Calculated results with some random noise added

approximate HSE06 predicts that the 1NN complex of substitutional N on the O site with interstitial Li in monoclinic HfO2 (remark: N_O–Li_i(+5) may not be converged) has a transition level above valence band (+5/+3) of 1.28 eV.
approximate HSE06 gives Si substituting for Ga paired with a vacancy on the As site in CuAu-I ordered InGaAs2 (an ordered alloy) a binding energy (positive if they attract) (between neutral defects) of 0.31 eV.
approximate r2SCAN predicts that Ca in interstitial configuration with charge +2 in Ge [Fd-3m] (diamond-cubic) has a hopping barrier for long-range diffusion (in all three dimensions) of 0.86 eV.
approximate HSE06 gives one Sb atom in place of a host Sn atom immediately neighbouring the Sn monovacancy in rutile SnO2 (remark: Sb_Sn–v_Sn can rearrange into a lower defect; v_Sn(-4) may not be converged; v_Sn can rearrange into a lower defect) a binding energy (positive if they attract) (Sb_Sn(+1) + v_Sn(-4) → Sb_Sn–v_Sn(-3)) of 1.88 eV.
approximate r2SCAN gives the interstitial Al atom with charge +3 in zircon, ZrSiO4 a long-range migration barrier (along [0 0 1]) of 0.71 eV.
approximate r2SCAN gives interstitial Cr with charge +1 in WS2 [P63/mmc] (bulk 2H, unpaired electrons: 5) an activation energy for migration (within the (0 0 1) plane) of 0.2 eV.
approximate HSE06 gives a complex of Ga at an Al site and Ti substituting for Al in w-AlN a binding energy when E_F lies at the valence band's top of -0.04 eV.
approximate HSE06 gives the nearest-neighbour configuration of one Sr atom in place of a host Hf atom and La on the Hf sublattice in Hf0.5Zr0.5O2 in hafnia's polar orthorhombic form, with Hf and Zr in alternate (001) planes (remark: the host may rearrange around La_Hf–Sr_Hf(+2); the host may rearrange around La_Hf(+2); the host may rearrange around Sr_Hf(+2)) a complex binding energy with E_F at the host's own trapped hole's level of -0.36 eV.
approximate HSE06 predicts that interstitial F next to interstitial F in wurtzite GaN [P63mc] (remark: the host may rearrange around F_i–F_i(+1)) has a +1/-1 thermodynamic level (from VBM) of 2.14 eV.
approximate HSE06 gives a complex of Ge at a site normally held by Ga and a vacancy left by a missing Ga atom at nearest-neighbour separation in beta-Ga2O3 (remark: v_Ga can rearrange into a lower defect) an energy gain upon Ge_Ga(+1) + v_Ga(-1) → Ge_Ga–v_Ga(0) of 0.53 eV.
approximate HSE06 gives interstitial oxygen paired with interstitial oxygen in InGaZnO4 [P2/m] (an ordered alloy) a binding energy (positive if they attract) (O_i(0) + O_i(0) → O_i–O_i(0)) of -0.02 eV.
approximate r2SCAN predicts that the Mn interstitial carrying total charge +1 in SiC (4H) (remark: The lowest form's or the saddle's largest moves, in the smaller cell and then in HSE06, add up to over 0.8 Å, so HSE06's value is less sure; At the highest saddle the closed shell isn't the lowest electronic state; If the spin changes on the way, to 2 unpaired electrons, the barrier in r2SCAN in the smaller cell could be as low as 3.01 eV; If the spin changes on the way, to 4 unpaired electrons, the barrier in r2SCAN could be as low as 2.41 eV; If the spin changes on the way, to 4 unpaired electrons, the barrier in HSE06 could be as low as 2.28 eV) has a hopping barrier for long-range diffusion (within the (0 0 1) plane) of 3.78 eV.
approximate HSE06 predicts that the +3 state of mobile interstitial Fe in ZnO (wurtzite, unpaired electrons: 5) (remark: In r2SCAN a form with the displaced host atom further from the guest, or the host further rearranged, lies up to 0.3 eV below the lowest compact form) has a diffusion barrier (within the (0 0 1) plane) of 0.98 eV.
approximate HSE06 predicts that Ca on Al's site next to Cl on O's site in α-Al2O3 has a binding energy (positive if they attract) (Ca_Al(+1) + Cl_O(+1) → Ca_Al–Cl_O(+2)) of 0.1 eV.
approximate r2SCAN gives Pt in interstitial configuration, q = +2 in tetragonal SrTiO3 a migration barrier (in all three dimensions) of 2.98 eV.
approximate HSE06 gives Li on Be's site next to a vacancy of Be in wurtzite BeO (remark: Li_Be–v_Be can rearrange into a lower defect) a ε(-2/-3) − E_V of 3.65 eV.
approximate HSE06 predicts that N on O's site next to Si on Ge's site in rutile GeO2 [P42/mnm] has a fixed-charge binding energy for N_O(-1) + Si_Ge(0) → N_O–Si_Ge(-1) of -0.19 eV.
approximate HSE06 gives a complex of N at a site normally held by As and In occupying one Ga site at nearest-neighbour separation in zinc-blende GaAs [F-43m] a pair binding energy (In_Ga(0) + N_As(0) → In_Ga–N_As(0)) of 0.22 eV.
approximate r2SCAN gives vacancy-mediated Se diffusion in ZnS [F-43m] (zinc-blende, on S's site, paired with a vacancy of S, charge +2) a migration barrier (in all three dimensions) of 1.97 eV.
approximate HSE06 predicts that the In_Si-S_Si complex in c-Si has a pair binding energy (In_Si(-1) + S_Si(+2) → In_Si–S_Si(+1)) of 2.22 eV.
approximate HSE06 gives a nearest-neighbor pair of phosphorus replacing a silicon atom and carbon on the silicon site in α-quartz SiO2 a binding energy (positive if they attract) (C_Si(0) + P_Si(+1) → C_Si–P_Si(+1)) of 0.25 eV.
approximate r2SCAN gives mobile interstitial Li carrying total charge +1 in WSe2 [P63/mmc] (bulk 2H) an energy barrier for diffusion (excluding formation) (within the (0 0 1) plane) of 0.94 eV.
approximate HSE06 predicts that the Li_Mg substitutional defect and N substituting for O on neighbouring sites in MgO [Fm-3m] has a binding energy associated with Li_Mg(-1) + N_O(-1) → Li_Mg–N_O(-2) of -0.64 eV.
approximate HSE06 predicts that B on C's site next to a vacancy of C in C [Fd-3m] has a 0/-1 ionization level above the VBM of 1.93 eV.